Rb2Ti(IO3)6 (R-3) / ML-DFT-r2SCAN / estimated least direct gap: 3.17 eV
triclinic Sr13Co2 (P-1, triclinic) / ML-DFT-r2SCAN / elastic constant (C44): 8.3 GPa
HgIn4P4Se (R3) / ML-r2SCAN+rVV10 / zero point energy: 34.0 meV/atom
Fe3Co3O (P-42m) / ML-DFT-r2SCAN / elastic constant (C33): 250 GPa
LaCa2Mg (P4mm) / ML-DFT-r2SCAN / interband ε2 (5 eV): 2.97
rhombohedral BaNi(SeO4)2 (R-3, rhombohedral) / ML-r2SCAN+U / volume: 13.6 Å³ per atom
tetragonal Au12Cu3Zn (P4/mmm, tetragonal) / ML-DFT-r2SCAN / spin polarisation at Fermi level: -5 %
tetragonal Mn3Nb2CuPd2Au (I-42m, tetragonal) / ML-DFT-r2SCAN / largest atomic moment: 3.9 μB
rhombohedral RbSn2(PO4)3 (R3m, rhombohedral) / ML-DFT-r2SCAN / r2SCAN gap without the coupling: 4.08 eV
monoclinic CdGeAsP (Cc, monoclinic) / ML-DFT-r2SCAN / largest thickness coupling k2: 0.02 %
monoclinic Zr2FeGe (P2_1/m, monoclinic) / ML-DFT-r2SCAN / resistivity times mean free path along worst axis: 49.9 ×10⁻¹⁶ Ω m²
orthorhombic Ca3Ag8Ga3 (Immm, orthorhombic) / ML-DFT-r2SCAN / reflectance (450 nm): 71.1 %
tetragonal Sr6Sc6Mn3Cu23Ge12Pd9 (P-4m2, tetragonal) / ML-DFT-r2SCAN / log moment slope with log volume: 0.36
tetragonal cobalt indate (P4_2/m, tetragonal) / ML-r2SCAN+U shifted to the HSE06 gap / onset of direct absorption at 1 per μm: 2.96 eV
LaIn2Sn2 (P-3m1) / ML-DFT-r2SCAN / transverse sound speed: 1.34 km/s
film of Rh(111) on VB(111) (CrB type) / ML-r2SCAN+rVV10 (remark: this method failed a lab check) / contact angle: 14 degrees
orthorhombic CaZr10In3Sb5 (Pmmm, orthorhombic) / ML-r2SCAN+rVV10 / interband ε2 (0.75 eV): 36.4
TaNb2Zn (P4/mmm) / ML-DFT-r2SCAN / interband ε2 (1.25 eV): 36.2
monoclinic InSb3S6 (P2_1/m, monoclinic) / ML-r2SCAN+rVV10 shifted to the HSE06 gap / birefringence at long wavelengths: 0.27
BaLaAg2Sb2 (Pc) / ML-r2SCAN+rVV10 / density: 7.00 g/cm³
rhombohedral Ca2Rh3Au (R-3m, rhombohedral) / ML-DFT-r2SCAN / elastic constant (C12): 95 GPa
monoclinic HgAl2Cl8 (C2/m, monoclinic) / ML-r2SCAN+rVV10 shifted to the HSE06 gap / onset of direct absorption at 10 per μm: 4.73 eV
amorphous Al–Si–O–N (20.3 at.% Al, 17.3 at.% Si, 57.5 at.% O and 5 at.% N) / ML-r2SCAN+rVV10 (remark: a learned potential made the glass) / mean coordination of the cations: 4.22
orthorhombic CsKZr2N2O2 (Pca2_1, orthorhombic) / ML-DFT-r2SCAN / distance to the next conduction band: 0.13 eV